| crystal | symmetry | method | refractive index n (λ → ∞) |
|---|---|---|---|
| Ag2InAlO4 | I-42d | ML-r²SCAN shifted to the HSE06 gap | 2.04 |
| tetragonal Ca2AlV6H28N3 | P422 | ML-r²SCAN+rVV10 shifted to the HSE06 gap | 2.32 |
| monoclinic Gd3Si2O8Br | C2/c | ML-r²SCAN shifted to the HSE06 gap | 1.85 |
| orthorhombic Cs6CaBr6Cl2 | Aea2 | ML-r²SCAN+rVV10 shifted to the HSE06 gap | 1.63 |
| triclinic C13H11NO3S | P-1 | ML-r²SCAN shifted to the HSE06 gap | 1.79 |
| monoclinic Sr3MgRu2O8 | C2/c | ML-r²SCAN shifted to the HSE06 gap | 2.70 |
| monoclinic RbTlCl2F2 | P21 | ML-r²SCAN+rVV10 shifted to the HSE06 gap | 1.72 |
| monoclinic C21H15BrF | Cc | ML-r²SCAN+rVV10 shifted to the HSE06 gap | 1.88 |
| orthorhombic SrCrO3 | Pnma | ML-r²SCAN+U shifted to the HSE06 gap | 2.52 |
| Si7CO12F8 | Pbcn | ML-r²SCAN shifted to the HSE06 gap | 1.427 |
| monoclinic TiTeO3F2 | P21/m | ML-r²SCAN+rVV10 shifted to the HSE06 gap | 1.98 |
| piemontite (Ca2MnAl2Si3O12(OH)) | - | ML-r²SCAN+U shifted to the HSE06 gap | 1.70 |
| rhombohedral Cs6NpS6 | R-3 | ML-r²SCAN shifted to the HSE06 gap | 2.07 |
| CsK2ZnCl5 | Immm | ML-r²SCAN+rVV10 shifted to the HSE06 gap | 1.64 |
| triclinic K3CoCu2AuSe5 | P-1 | ML-r²SCAN+rVV10 shifted to the HSE06 gap | 2.60 |
| Hf3Ti2Tc3P12O48 | R3 | ML-r²SCAN+U shifted to the HSE06 gap | 1.77 |
| tetragonal Ag5(NO4)Se | P4/nmm | ML-r²SCAN shifted to the HSE06 gap | 2.48 |
| Cs3GaS3 | C2/m | ML-r²SCAN+rVV10 shifted to the HSE06 gap | 1.94 |
| tetragonal ZnIn2Te4 | I-42m | ML-r²SCAN+rVV10 shifted to the HSE06 gap | 2.94 |
| triclinic C11H13Br5O5 | P1 | ML-r²SCAN+rVV10 shifted to the HSE06 gap | 1.70 |
| hexagonal NaAlSbH | P63mc | ML-r²SCAN shifted to the HSE06 gap | 2.62 |
| monoclinic NaSnF5 | C2/c | ML-r²SCAN shifted to the HSE06 gap | 1.376 |
| monoclinic O8H6LiBa3 | P21/c | ML-r²SCAN+rVV10 shifted to the HSE06 gap | 1.69 |
| Rb3Tb2BiSe6 | C2/m | ML-r²SCAN shifted to the HSE06 gap + spin-orbit coupling | 2.51 |
| monoclinic C5H3CuN5S2 | C2/c | ML-r²SCAN+rVV10 shifted to the HSE06 gap | 1.91 |
| monoclinic Ba2LaAlO5 | P21 | ML-r²SCAN shifted to the HSE06 gap | 1.88 |
| tetragonal BaBe2Hf2O7 | I4/mmm | ML-r²SCAN shifted to the HSE06 gap | 1.95 |
| orthorhombic SnSeO | Pmn21 | ML-r²SCAN+rVV10 shifted to the HSE06 gap | 2.58 |
| tetragonal LiAlO2 | P41212 | ML-r²SCAN shifted to the HSE06 gap | 1.584 |
| Fr3Sr2NpS6 | C2/m | ML-r²SCAN+rVV10 shifted to the HSE06 gap | 2.16 |
| monoclinic Al2NiCrO6 | C2/m | ML-r²SCAN+U shifted to the HSE06 gap | 2.25 |
| monoclinic Er(SeH)Se | Pc | ML-r²SCAN+rVV10 shifted to the HSE06 gap | 2.46 |